Machine-learning estimates, not calculations

At the estimated DFT-HSE06 level, C on N's site next to Sn on B's site in h-BN (space group P63/mmc) shows a pairing energy (positive = bound) for EF at midgap of 2.27 eV.

At the ML-estimated DFT-HSE06 level, Mg on Ge's site next to Sn on Ge's site in α-quartz GeO2 (space group P3121) shows a pairing energy (positive = bound) for (Mg_{Ge}-Sn_{Ge})^0 formed from Mg_{Ge}^0 + Sn_{Ge}^0 of 0.54 eV.

At the ML-DFT-HSE06 level, Mg on Al's site next to Te on O's site in alpha-Al2O3 (space group R-3c) shows a pairing energy (positive = bound) for (Mg_{Al}-Te_{O})^1- formed from Mg_{Al}^1- + Te_{O}^0 of 0.14 eV.

According to ML-DFT-HSE06, a silver dopant on a hafnium site neighboring a silver dopant on a hafnium site in HfO2 (space group Pca2_1) has a pairing energy (positive = bound) for neutral defects of 0.9 eV.